Approximate values from a learned model for materials that may not exist

formula  space group  method  result
BiSbO₂Se  No. 76  ML-r²SCAN+D4  formation energy -1.0 eV/atom
LaGa₇N₈  No. 8  ML-r²SCANh  predicted band gap 2.7 eV